Estimates, from a fitted model

Columns: ML-estimated elastic stiffness constant C33 [GPa]; ML-estimated Debye characteristic temperature [kelvin]; ML-estimated thermal conductivity k [W m⁻¹ K⁻¹]; ML-estimated melting temperature T_m [K]; ML-estimated polycrystalline shear modulus [GPa]
FeEu3RbCl6F28 = 33.9 180 1.0 418 8.1
FeCr2Sr6N7 = 134 330 2.2 1576 36.3
Zr0.85Sc0.15O1.9009 = 297 580 2.5 2391 88
ClSi3 = 56 370 8 930 24.1
H1.8F0.2 = 4.20 180 3.2 50.8 1.90
DyCoGa = 135 300 6.9 1368 46.1
FeRbI3 = 31.4 120 0.66 769 6.6
In3Tl11Hf2S14 = 63 150 0.41 993 14.6